Estimates for ideal, clean interfaces

Task: estimate the ML-estimated r²SCAN+rVV10 result for the interface between thallium(0001) and strontium molybdate (112) (remark: this method failed a lab check: a work of adhesion's change between two substrates).
Answer: reversible work per unit area to separate the interface into two free surfaces 0.47 J/m2

Q: What does ML-estimated r²SCAN+rVV10 give for a film of rhombohedral nickel(II) sulfide (112̄0) on orthorhombic titanium digermanide (111)?
A: The work per unit area to separate the interface into two free surfaces is 1.52 J/m2.

Task: estimate the ML-estimated r²SCAN+rVV10 result for P4132 Nb3Al2C(110) on Pm-3n Mo3Ga(110).
Answer: work per unit area to separate the interface into two free surfaces 5.13 J/m2

Task: estimate the ML-estimated r²SCAN+rVV10 result for Pm-3m TiTc(110) on P4/mmm TiAl(101).
Answer: work per unit area to separate the interface into two free surfaces 4.6 J/m2